Calculated results with some random noise added

{"formula": "GaAs", "case": "nearest-neighbor Zn_Ga–V_Ga pair", "xc": "approximate hybrid DFT (HSE06)", "remark": "the host may rearrange around Zn_Ga–v_Ga(-1); Zn_Ga–v_Ga can rearrange into a lower defect", "transition level below conduction band (-1/-2) [eV]": 0.66}
{"formula": "α-quartz SiO2", "sg": "No. 154", "case": "nearest-neighbor Sn_Si–Zr_Si pair", "xc": "approximate hybrid DFT (HSE06)", "remark": "the host may rearrange around Sn_Si–Zr_Si(-1)", "binding energy (positive if they attract) (Fermi level at the conduction band's bottom) [eV]": -0.74}
{"formula": "monoclinic ZrO2", "case": "nearest-neighbor Al_Zr–Ca_Zr pair", "xc": "approximate hybrid DFT (HSE06)", "remark": "the host may rearrange around Al_Zr–Ca_Zr(+1); a lower state of Al_Zr–Ca_Zr(+1) may be missing; the host may rearrange around Al_Zr(+1); the host may rearrange around Ca_Zr(0)", "binding energy (positive if they attract) (Al_Zr(+1) + Ca_Zr(0) → Al_Zr–Ca_Zr(+1)) [eV]": 1.41}
{"formula": "GaN", "case": "nearest-neighbor F_N–S_N pair", "xc": "approximate hybrid DFT (HSE06)", "binding energy (positive if they attract) (between neutral defects) [eV]": 0.68}
{"formula": "hexagonal La2O3", "sg": "P-3m1", "case": "Y on La's site next to a vacancy of La", "xc": "approximate hybrid DFT (HSE06)", "remark": "the host may rearrange around Y_La–v_La(0); the host may rearrange around v_La(0)", "binding energy (positive if they attract) (Y_La(0) + v_La(0) → Y_La–v_La(0)) [eV]": 0.43}
{"formula": "molybdenite (MoS2)", "sg": "No. 194", "case": "nearest-neighbor C_S–Ti_Mo pair", "xc": "approximate hybrid DFT (HSE06)", "binding energy (positive if they attract) (C_S(0) + Ti_Mo(-1) → C_S–Ti_Mo(-1)) [eV]": 0.06}
{"formula": "beta-Ga2O3", "case": "nearest-neighbor N_O–H_i pair", "xc": "approximate hybrid DFT (HSE06)", "transition level above valence band (+2/0) [eV]": 1.39}
{"formula": "Si", "case": "nearest-neighbor Te_Si–N_i pair", "xc": "approximate hybrid DFT (HSE06)", "binding energy (positive if they attract) (between neutral defects) [eV]": 1.31}